Estimated by a model fitted to DFT

InGaZnO4 in P2/m, Fe_In substitutional defect next to W occupying one In site, an ordered alloy by ML-HSE06 (remark: shallow levels aren't counted) → +2/+1 thermodynamic level (from VBM) 2.53 eV
Si-I, nearest-neighbor pair of a Na_i interstitial and a vacant Si site by surrogate HSE06 (remark: shallow levels aren't counted) → -1/-2 charge-state transition energy above the VBM 1 eV
Hf0.5Zr0.5O2 in hafnia's polar orthorhombic form, with Hf and Zr in alternate (001) planes, F on O's site next to Zn on Zr's site by ML-predicted HSE06 (remark: shallow levels aren't counted) → transition level for 0/-1 relative to the VBM 0.99 eV
4H-SiC in P63mc, Mn-on-Si substitution paired with a single B atom replacing Si at nearest-neighbour distance by ML-estimated HSE06 → charge-conserving binding energy for B_Si(-1) + Mn_Si(+1) → B_Si–Mn_Si(0) 0.63 eV
zinc-blende AlAs in F-43m, Re_Al-N_i complex by ML-estimated HSE06 → pair binding energy for a Fermi level at the conduction band's bottom 0.46 eV
hexagonal La2O3, hafnium replacing a lanthanum atom beside substitutional arsenic on the lanthanum sublattice by estimated HSE06 (remark: shallow levels aren't counted) → (+3/+1) level measured from the valence band maximum 2.54 eV
zinc-blende GaAs, nearest-neighbor pair of a gallium vacancy and arsenic at a gallium site by ML-HSE06 → E_B (neutral) 1.97 eV
monoclinic HfO2 in P21/c, O_Hf-H_i pair by ML-estimated HSE06 → pair binding energy (O_Hf(-3) + H_i(-1) → O_Hf–H_i(-4)) 1.32 eV
beta-Ga2O3, nearest-neighbor pair of Ta at a Ga site and P in place of one O atom by surrogate HSE06 (remark: shallow levels aren't counted) → +3/+1 level below the conduction band minimum 2.44 eV
hexagonal GaN, S_N-C_i complex by ML-predicted HSE06 → binding energy when E_F lies at the valence band's top -1.42 eV
C in Fd-3m, Cl on C's site next to interstitial Li by ML-estimated HSE06 (remark: shallow levels aren't counted) → ε(-1/-2) − E_V 5.13 eV
fluorite CaF2, Be on the Ca sublattice immediately neighbouring one B atom in place of a host Ca atom by estimated HSE06 (remark: shallow levels aren't counted) → (+2/+1) level measured from the valence band maximum 1.21 eV
zinc-blende InP, interstitial K atoms carrying total charge +1 by ML-estimated r2SCAN → migration enthalpy 1.14 eV
alpha-Al2O3, tin in place of one aluminum atom beside a gallium atom occupying an aluminum site by ML-HSE06 (remark: shallow levels aren't counted) → -1/-3 transition level relative to the CBM (downward) 0.43 eV
TiSi2 in Fddd, Mg hopping via vacancies, C54, on Si's site, paired with a vacancy of Si by ML-estimated r2SCAN → energy barrier for diffusion (excluding formation) 1.19 eV
HfSiO4 in I41/amd, Nb_Hf-V_Hf complex by ML-predicted HSE06 (remark: shallow levels aren't counted) → position of the -4/-5 level above the VBM 6.49 eV
rock-salt MgO, Sn on Mg's site next to interstitial H by surrogate HSE06 → neutral binding energy 1.83 eV
monoclinic ZrO2 in P21/c, Mg_Zr-S_O pair by estimated HSE06 → fixed-charge binding energy for Mg_Zr(0) + S_O(+4) → Mg_Zr–S_O(+4) 3.78 eV
hexagonal BN, Sc_B-F_i pair by ML-HSE06 → complex binding energy, Sc_B(0) + F_i(+1) → Sc_B–F_i(+1) 1.55 eV
SnO, interstitial W with charge +2, tetragonal by ML-r2SCAN → activation energy for migration 1.2 eV
cubic BAs in F-43m, bromine in place of one arsenic atom paired with interstitial potassium by estimated HSE06 (remark: shallow levels aren't counted) → +3/+2 level below the conduction band minimum 1.64 eV
cuprite (Cu2O), interstitial Li atom adjacent to one H atom in an interstitial position by ML-predicted HSE06 (remark: shallow levels aren't counted) → +1/0 charge-state transition energy above the VBM 0.63 eV
bixbyite Sc2O3, complex of substitutional Te on the O site and N on the O sublattice at nearest-neighbour separation by ML-predicted HSE06 (remark: shallow levels aren't counted) → +3/+1 thermodynamic level (from VBM) 1.9 eV
beta-Si3N4, Fe_Si-In_Si pair by ML-HSE06 (remark: shallow levels aren't counted) → transition level for -1/-2 relative to the VBM 1.93 eV